Surrogate-model predictions

estimated hybrid DFT (HSE06) predicts that a pair made of Se incorporated on the O sublattice and an interstitial Cu atom (Se_O–Cu_i) in beta-Ga2O3 has a binding energy ((Se_O-Cu_i)^+ from Se_O^0 + Cu_i^+, energy released on pairing) of 0.34 eV.

estimated hybrid DFT (HSE06) predicts that a pair made of Lu incorporated on the Hf sublattice and an O self-interstitial (Lu_Hf–O_i) in ferroelectric orthorhombic HfO2 has a binding energy ((Lu_Hf-O_i)^2+ from Lu_Hf^0 + O_i^2+, energy released on pairing) of 0.67 eV.

ML-hybrid DFT (HSE06) predicts that Se on O's site next to Y on Al's site in α-Al2O3 in R-3c (remark: shallow levels aren't counted) has a (3+/4+) charge transition level above the VBM of 0.3 eV.

ML-hybrid DFT (HSE06) predicts that a pair made of Te incorporated on the O sublattice and an interstitial H atom (Te_O–H_i) in wurtzite OZn has a binding energy (neutral defects, energy released on pairing) of 0.17 eV.